{"formula": "Rb4IrO4", "sg": "I4/m", "xc": "ML-r2SCAN meta-GGA", "hole effective mass [m_0]": 25.1}
{"formula": "PbNiSi(P2O7)2", "sg": "P21/m", "xc": "ML-r2SCAN meta-GGA", "hole effective mass [m_0]": 8.7}
{"formula": "AgFeO(SeO3)", "sg": "P1", "xc": "ML-r²SCAN+U", "hole effective mass [m_0]": 6.4}
{"formula": "Na2Sr3Mg3Os2O12", "sg": "P-4", "xc": "ML-r2SCAN meta-GGA", "hole effective mass [m_0]": 4.2}
{"formula": "Sr3La2UP6", "sg": "C2/m", "xc": "ML-r²SCAN+rVV10", "hole effective mass [m_0]": 1.39}
{"formula": "SrPd2Se3", "sg": "P41212", "xc": "ML-r2SCAN meta-GGA", "hole effective mass [m_0]": 1.35}
{"formula": "K5FrH6", "sg": "C2/m", "xc": "ML-r²SCAN+rVV10", "hole effective mass [m_0]": 1.84}
{"formula": "Si4H10O", "sg": "P1", "xc": "ML-r²SCAN+rVV10", "hole effective mass [m_0]": 2.67}
{"formula": "Rb2NiO4", "sg": "Pnma", "xc": "ML-r²SCAN+U", "hole effective mass [m_0]": 12.6}
{"formula": "MnFeBr6", "sg": "C2/c", "xc": "ML-r²SCAN+U+rVV10", "hole effective mass [m_0]": 3.04}
{"formula": "Si11GeSb3As10", "sg": "P1", "xc": "ML-HSE06 with spin-orbit coupling where it matters, averaged at 300 K, over all directions", "avg. m_h* at the HSE06 level [m_0]": 0.63}
{"formula": "CsLiCdTe2", "sg": "I-4m2", "xc": "ML-r²SCAN+rVV10", "hole effective mass [m_0]": 0.85}
{"formula": "C6H8CuClN2", "sg": "P21/c", "xc": "ML-r²SCAN+rVV10", "hole effective mass [m_0]": 11.5}
{"formula": "ZnFeS2", "sg": "P-4m2", "xc": "ML-r2SCAN meta-GGA", "hole effective mass [m_0]": 3.9}
{"formula": "SrCa2Pr6O12", "sg": "P-3", "xc": "ML-r²SCAN+rVV10", "hole effective mass [m_0]": 4.1}
{"formula": "Sc3InN4", "sg": "Amm2", "xc": "ML-HSE06 with spin-orbit coupling where it matters, averaged at 300 K, over all directions", "avg. m_h* at the HSE06 level [m_0]": 0.61}
{"formula": "Cd2ZnBeS4", "sg": "P-4", "xc": "ML-r²SCAN+rVV10", "hole effective mass [m_0]": 0.89}
{"formula": "CsIrOI4", "sg": "C2", "xc": "ML-r²SCAN+U+rVV10", "hole effective mass [m_0]": 1.03}
{"formula": "Sc3Ge2SbTe8", "sg": "C2/m", "xc": "ML-r²SCAN+rVV10", "hole effective mass [m_0]": 0.45}
{"formula": "C9H14O5", "sg": "P21", "xc": "ML-r²SCAN+rVV10", "hole effective mass [m_0]": 10.9}
{"formula": "Tl2NaGdBr6", "sg": "Fm-3m", "xc": "ML-r²SCAN+rVV10", "hole effective mass [m_0]": 1.44}
{"formula": "Sn2O(CCl2)", "sg": "I-4", "xc": "ML-r2SCAN meta-GGA", "hole effective mass [m_0]": 2.24}
{"formula": "Ag2BiSb3F24", "sg": "R-3", "xc": "ML-r2SCAN meta-GGA", "hole effective mass [m_0]": 15.2}
{"formula": "Cs2LiCoF6", "sg": "P-1", "xc": "ML-r2SCAN meta-GGA", "hole effective mass [m_0]": 34}
{"formula": "Ca3CoPdO6", "sg": "C2/c", "xc": "ML-r²SCAN+U", "hole effective mass [m_0]": 4.3}
{"formula": "Na6EuP4", "sg": "Pc", "xc": "ML-HSE06 with spin-orbit coupling where it matters, averaged at 300 K, over all directions", "avg. m_h* at the HSE06 level [m_0]": 2.62}
{"formula": "Fr2CaBr4", "sg": "I4/mmm", "xc": "ML-r²SCAN+rVV10", "hole effective mass [m_0]": 3.8}
{"formula": "C6H8FN", "sg": "Pnma", "xc": "ML-r²SCAN+rVV10", "hole effective mass [m_0]": 5.6}
{"formula": "FeSeF7", "sg": "P21/c", "xc": "ML-r²SCAN+U", "hole effective mass [m_0]": 6.6}
{"formula": "BiInTe3", "sg": "P21/m", "xc": "ML-r²SCAN+rVV10", "hole effective mass [m_0]": 0.67}
{"formula": "Ca3GaN3", "sg": "P63/mmc", "xc": "ML-r2SCAN meta-GGA", "hole effective mass [m_0]": 2.47}
{"formula": "BaV2F8", "sg": "C2/m", "xc": "ML-r²SCAN+U", "hole effective mass [m_0]": 18.7}